Estimated by a model fitted to DFT

ML-predicted HSE06 predicts that C on the Ga site next to a Zr_Ga substitution in β-Ga2O3 (C2/m) has a charge-conserving binding energy for C_Ga(+2) + Zr_Ga(+1) → C_Ga–Zr_Ga(+3) of -0.27 eV.

estimated HSE06 predicts that a nearest-neighbor pair of a N interstitial and an Al vacancy in wurtzite AlN (P63mc) has a binding energy (positive if they attract) (v_Al(-2) + N_i(0) → v_Al–N_i(-2)) of 2.93 eV.

surrogate HSE06 gives the Cl_O substitutional defect adjacent to one Cl atom in an interstitial position in cuprite Cu2O a pair binding energy for a Fermi level at the valence band's top of -0.16 eV.

surrogate HSE06 predicts that a complex of an As_O substitution and a Sn_Al substitution in θ-Al2O3 has an association energy for As_O(0) + Sn_Al(+1) → As_O–Sn_Al(+1) of 0.48 eV.

ML-predicted HSE06 gives substitutional As on the In site paired with Cl substituting for P at nearest-neighbour distance in zinc-blende InP (F-43m) a complex binding energy with E_F at mid-gap of 0.93 eV.

estimated HSE06 gives Nb at a C site paired with an extra, interstitial Fe atom in 4H-SiC an association energy for Nb_C(+1) + Fe_i(+1) → Nb_C–Fe_i(+2) of 0.07 eV.

surrogate HSE06 gives substitutional La on the In site next to interstitial F in crystalline InGaZnO4, with Ga and Zn ordered in rows a complex binding energy for total charge 0 of 0.61 eV.

ML-estimated HSE06 predicts that one Cr atom in an interstitial position adjacent to a single Be interstitial in wurtzite GaN has a complex binding energy, Be_i(+2) + Cr_i(0) → Be_i–Cr_i(+2) of 0.72 eV.

surrogate HSE06 gives the Bi_Ge-O_i pair in germanium a binding energy for all-neutral constituents of 0.01 eV.

estimated HSE06 predicts that the Al_B-Co_i pair in cubic BN has a reaction energy gain for Al_B(0) + Co_i(-1) → Al_B–Co_i(-1) of 0.81 eV.

estimated HSE06 gives Re substituting for Zr as a nearest neighbour of interstitial Cr in monoclinic ZrO2 a fixed-charge binding energy for Re_Zr(+3) + Cr_i(+2) → Re_Zr–Cr_i(+5) of -0.81 eV.

surrogate HSE06 predicts that the Li_Si substitutional defect adjacent to Li occupying one Si site in β-Si3N4 (P63/m) has a pair binding energy at total charge 0 of 1.97 eV.